## Y5RuPt4 (P4/mmm)
ML-r²SCAN results
quasi-static Q_LSPR (−ε1/ε2) at 633 nm: 0.61

## SrAg2SiTe2S2 (C2)
ML-r2SCAN with spin–orbit coupling results
valence-band spin-splitting coefficient α: 0.1706 eV Å

## SrNiRhO6 (P312)
ML-r2SCAN+U shifted to the HSE06 gap results
index of refraction at 589 nm for light polarized perpendicular to the c-axis: 3.08

## Fe5Bi2Sn2 (C2/m)
ML-r²SCAN results
R(550 nm): 56.7 %

## Ca2Pt2Mn (Immm)
ML-r²SCAN results
modulus of hydrostatic compression: 81 GPa

## silver niobium oxide (P2_1/c)
ML-DD-r2SCANH with spin-orbit coupling results
DD-r2SCANH minimum direct gap minus fundamental gap: 0.033 eV

## amorphous GeSiTe (atomic ratio Ge:Si:Te = 21:21:58)
ML-r2SCAN+rVV10 results
remark: a learned potential made the glass
average coordination number: 2.8

## GdAl (P4/mmm)
ML-r²SCAN results
R(633 nm): 57.7 %